Machine-learning estimates for real and hypothetical materials (not calculations)

compound, symmetry, system, theory, result
tetragonal Ta4PtGe, P4/mcc, -, ML-r²SCAN, absorption of a small sphere in water (400 to 700 nm) 11 μm²/μm³
triclinic Cs2Li2CoO4, P-1, -, ML-r2SCAN+U, hole density of states mass 12 m_e
LaAg4Al8In, P4mm, -, ML-r²SCAN, mean sound speed 2.9 km/s
CoNbO4, C2/m, (112) surface, ML-r2SCAN+U, filled surface states above valence top 0.7 eV
Ca4SrTe5, R-3m, -, ML-r2SCAN+rVV10, hole density of states mass 0.8 m_e
CaMgYPd2, Imm2, -, ML-r²SCAN, permittivity at 633 nm (ε1) -7
monoclinic ZrSn2O6, C2/c, -, ML-r²SCAN, Young's modulus 170 GPa
triclinic C19H18O3, P-1, -, ML-r2SCAN+rVV10 shifted to the HSE06 gap, direct absorption at 589 nm 0 per μm